Estimates, from a fitted model

compound | ML-estimated elastic constant c11 [GPa]
Na$_{8}$SiO$_{6}$: 100
HgGeO₃: 250
Ta$_{3}$Sb$_{7}$ (tantalum antimonide): 210
YO$_{0.6}$S$_{0.4}$: 250
CeGe₂Pt₂ (I4/mmm): 190
K$_{3}$CoCl$_{5}$ (potassium cobalt chloride): 32
W$_{6}$MoTi$_{3}$SrO$_{28}$: 140
MgCr$_{1.38}$Rh$_{0.62}$O$_{4}$ (magnesium chromium rhodium oxide) (Fd$\bar{3}$m): 270